# Machine-learning estimates for known or invented materials (not calculations)

ML-r2SCAN+rVV10 run on Ag24Sc8TeSe3 (P-3) finished: enthalpy of formation = -0.41 eV atom⁻¹
ML-r²SCAN run on NiMo2N (Cmcm) finished: enthalpy of formation = -0.29 eV atom⁻¹
ML-GGA-PBEsol run on Hf3Cr2N6 (C2/m) finished: enthalpy of formation = -1.24 eV atom⁻¹
ML-r2SCAN+rVV10 run on IrNiS3 (P21/c) finished: enthalpy of formation = -0.42 eV atom⁻¹